Surrogate-model predictions

{"compound": "4H-SiC", "system": "single O atom replacing Si in the first coordination shell of the Ni_i defect", "method": "ML-predicted HSE06", "remark": "shallow levels aren't counted", "0/-1 transition level relative to the CBM (downward) [eV]": 0.59}